Machine-learning estimates, not calculations

We ran surrogate r²SCAN+rVV10 on trigonal Sb2Te(0001)/hexagonal Ti5Si3(10-11) and found that its W_sep is 2.28 J m-2.
When C40 TaGe2(10-10)/B2 HoRh(100) is calculated with surrogate r²SCAN+rVV10, the W_sep is 3.91 J m-2.
We ran surrogate r²SCAN+rVV10 on hexagonal Be(10-11)/tetragonal La2O2Te(102) (remark: this method failed a lab check: work of separation) and found that its W_sep is 0.65 J m-2.
We ran surrogate r²SCAN+rVV10 on the interface between Pd(001) and N-terminated Ta2N(0001) (remark: this method has passed no lab check, and failed one on pairs that react) and found that its W_sep is 2.66 J m-2.
We ran surrogate r²SCAN+rVV10 on D03 LaMg3(110)/fcc Ac(111) and found that its W_sep is 1.49 J m-2.
When P63/mmc Co(10-10) on P4/nmm LaCuOSe(101) is calculated with surrogate r²SCAN+rVV10 (remark: this method failed a lab check: work of separation), the W_sep is 1.8 J m-2.
When trigonal IrGe4(10-11)/orthorhombic Ag3Sn(001) is calculated with surrogate r²SCAN+rVV10, the W_sep is 1.36 J m-2.
We ran surrogate r²SCAN+rVV10 on fcc Ag(100)/tetragonal MnO2(100) (remark: this method failed a lab check: work of separation) and found that its W_sep is 1.36 J m-2.
When Fm-3m ZrO2(110) on C2/c LiTa3O8(110) is calculated with surrogate r²SCAN+rVV10, the W_sep is 2.03 J m-2.
We ran surrogate r²SCAN+rVV10 on sillenite Bi12SiO20(110)/M-LiTa3O8(110) and found that its W_sep is 0.47 J m-2.
We ran surrogate r²SCAN+rVV10 on orthorhombic KCuO2(110)/orthorhombic Ag2GeS3(100) and found that its W_sep is 0.35 J m-2.
When CrB-type NiB(010)/spinel ZnCr2O4(100) is calculated with surrogate r²SCAN+rVV10 (remark: this method failed a lab check: work of separation), the W_sep is 1.46 J m-2.
When the interface between Nb(110) and N-terminated Ti3AlN(111) is calculated with surrogate r²SCAN+rVV10 (remark: this method has passed no lab check, and failed one on pairs that react), the W_sep is 4.44 J m-2.
When cubic TaN(100)/tetragonal GeO2(100) is calculated with surrogate r²SCAN+rVV10 (remark: this method failed a lab check: work of separation), the W_sep is 2.39 J m-2.
When hexagonal Be(0001)/monoclinic BiO2(111) is calculated with surrogate r²SCAN+rVV10 (remark: this method failed a lab check: work of separation), the W_sep is 5.23 J m-2.
When tetragonal Ta2Si(112)/rhombohedral SnSb2Te4(0001) is calculated with surrogate r²SCAN+rVV10 (remark: this method failed a lab check: work of separation), the W_sep is 2.13 J m-2.